A fitted model's guesses for real and hypothetical materials (not simulated directly).

Task: estimate the ML-r2SCAN+rVV10 result for amorphous Fe62Ta32Ga6 oxide (remark: a learned potential made the glass).
Answer: formation energy E_f -2.48 eV/atom

Q: What does ML-r²SCAN give for RuTbGe [No. 62]?
A: The plasma frequency is 3.02 eV.

Q: What does ML-RPBE give for the (010) face of ordered TiGe0.5Si0.5 [No. 31]?
A: The energy of oxygen adsorption with the revised Perdew–Burke–Ernzerhof (RPBE) functional is -1.10 eV.

Task: estimate the ML-r²SCAN result for Ir3Ni2Ge [No. 194].
Answer: plasma frequency 3.96 eV

Q: What does ML-r²SCAN give for a neutral Fe vacancy in Ti5Mn5In4Fe4Cu4 [P1] (Fe-rich)?
A: The formation energy is 0.64 eV.

Q: What does ML-r²SCAN give for the (20-23) face of ZnNCu4 [No. 191]?
A: The specific surface energy is 1.21 J/m^2.

Task: estimate the ML-HSE result for a K_Ba center in dibarium magnesium disilicate [No. 113] (remark: further charges may be stable).
Answer: (0/−) CTL above the VBM 0.71 eV

Task: estimate the ML-r²SCAN result for the (-113) face of MgPd2Ag2 [No. 15].
Answer: workfunction 4.40 eV